Surrogate-model predictions

At the surrogate r2SCAN+rVV10 level, I4/mmm Pt2Si(100) on P63/mmc TaS2(0001) shows a work of separation of 1.1 J/m².
According to surrogate r2SCAN+rVV10, Lu₂WO₆(101) covered by polar orthorhombic ZrO₂(100) has a work of separation of 2.1 J/m².
At the surrogate r2SCAN+rVV10 level, Mo₂N(100) covered by Pd(110) shows a work of separation of 3.6 J/m².
According to surrogate r2SCAN+rVV10, monoclinic HfO₂(101̄) covered by HgCdO₂(111̄) has a work of separation of 1.4 J/m².
At the surrogate r2SCAN+rVV10 level, ZrGeTe₄(010) covered by Os(0001) (remark: this method failed a lab check: work of separation) shows a work of separation of 1.3 J/m².
According to surrogate r2SCAN+rVV10, Hf(0001) covered by NiSb(101̄0) has a work of separation of 2.7 J/m².
At the surrogate r2SCAN+rVV10 level, Cu₂CdSnTe₄(001) covered by K₂MgH₄(001) shows a work of separation of 0.5 J/m².
At the surrogate r2SCAN+rVV10 level, the MoB(112)/Sc(0001) interface (remark: this method has passed no lab check, and failed one on pairs that react) shows a work of separation of 4 J/m².
According to surrogate r2SCAN+rVV10, La₂O₂Se(011̄1) covered by Sc₅Ge₃(101̄0) (remark: this method failed a lab check: work of separation) has a work of separation of 1.5 J/m².
According to surrogate r2SCAN+rVV10, Pm-3n V3Si(110) on Fd-3m C(111) (remark: this method failed a lab check: work of separation) has a work of separation of 6.1 J/m².
At the surrogate r2SCAN+rVV10 level, RbHoS₂(0001) covered by TaB₂(0001) (remark: this method failed a lab check: work of separation) shows a work of separation of 0.4 J/m².
According to surrogate r2SCAN+rVV10, Y₂BiO₂(101) covered by HfTe₅(010) has a work of separation of 0.8 J/m².
According to surrogate r2SCAN+rVV10, P6322 Ni3N(0001) on P-3m1 CaI2(0001) (remark: this method failed a lab check: work of separation) has a work of separation of 0.4 J/m².
According to surrogate r2SCAN+rVV10, LiRhO₂(101̄4) covered by BaSnO₃(100) has a work of separation of 2.8 J/m².
At the surrogate r2SCAN+rVV10 level, KCl(100) covered by tetragonal GeO₂(100) shows a work of separation of 0.3 J/m².
According to surrogate r2SCAN+rVV10, Cu₃Al(100) covered by NiSi(011) has a work of separation of 2.8 J/m².
According to surrogate r2SCAN+rVV10, I4/mcm Ir3Si(110) on Pnnm Pd2B(101) has a work of separation of 4.5 J/m².
According to surrogate r2SCAN+rVV10, BaAl₂O₄(0001) covered by LuRh₂(111) (remark: this method failed a lab check: work of separation) has a work of separation of 3.6 J/m².
At the surrogate r2SCAN+rVV10 level, Y₂GeO₅(201̄) covered by Lu₂SiO₅(201̄) shows a work of separation of 3 J/m².
At the surrogate r2SCAN+rVV10 level, TiAl(101) on SiC(10−10) (4H structure) (remark: this method failed its lab check) shows a work of separation of 3.3 J/m².
At the surrogate r2SCAN+rVV10 level, MgH₂(100) covered by cubic C(110) shows a work of separation of 3.8 J/m².
At the surrogate r2SCAN+rVV10 level, SnS₂(0001) covered by Ni₃Sn₄(100) (remark: this method failed a lab check: work of separation) shows a work of separation of 1.3 J/m².
According to surrogate r2SCAN+rVV10, Mo₂N(001) covered by Sm(0001) has a work of separation of 3.3 J/m².
According to surrogate r2SCAN+rVV10, PrOI(001) covered by AuSn(101̄1) (remark: this method failed a lab check: work of separation) has a work of separation of 0.3 J/m².
According to surrogate r2SCAN+rVV10, Ni₂Ge(100) covered by WC(112̄0) has a work of separation of 3.7 J/m².
At the surrogate r2SCAN+rVV10 level, CdO(100) covered by PtSn₂(111) (remark: this method failed a lab check: work of separation) shows a work of separation of 0.9 J/m².
At the surrogate r2SCAN+rVV10 level, P4/mmm FePd(101) on R-3m Bi(0001) shows a work of separation of 1.3 J/m².
According to surrogate r2SCAN+rVV10, Co₂MnSn(110) covered by ThRh₃(100) has a work of separation of 4.3 J/m².
At the surrogate r2SCAN+rVV10 level, P42/mnm TaO2(110) on I4/mmm Bi2O2Se(112) (remark: this method failed a lab check: work of separation) shows a work of separation of 1.1 J/m².
According to surrogate r2SCAN+rVV10, Pmmn Cu3Al(100) on Im-3m Cs(111) has a work of separation of 0.8 J/m².
At the surrogate r2SCAN+rVV10 level, ZrS₂(0001) covered by monoclinic MoO₂(100) (remark: this method failed a lab check: work of separation) shows a work of separation of 0.5 J/m².
According to surrogate r2SCAN+rVV10, TiSe(101̄0) covered by TaRu(110) has a work of separation of 2.6 J/m².